# Surrogate-model predictions for materials that may not exist (not calculations)

With ML-r²SCAN, we obtain for SrCo2B2 [I4/mmm] an absorption of a small sphere in water (400 to 700 nm) of 19.2 μm²/μm³.
With ML-r²SCAN, we obtain for FeGeNi2Zn [P4/mmm, #123] an absorption of a small sphere in water (400 to 700 nm) of 18.4 μm²/μm³.
With ML-r²SCAN, we obtain for CoGa4Nb [I4/mmm, #139] an absorption of a small sphere in water (400 to 700 nm) of 10.6 μm²/μm³.
Calculations on La5Mg3Ga2 [I213] with ML-r²SCAN yield an absorption of a small sphere in water (400 to 700 nm) of 17.4 μm²/μm³.